ML estimates for real and hypothetical materials

[ML-HSE06 on a learned potential's paths] In6CrO12 in R-3, O vacancy hopping, ion charge: -2, path: the easiest: E_mig = 0.79 eV
[an ML model of the study of a defect (r²SCAN+rVV10, against HSE06's band edges)] MgCdZnS3 in Cc, F on S's site (remark: further charges may be stable): defect formation energy at mid-gap under the most favorable growth conditions = 1.05 eV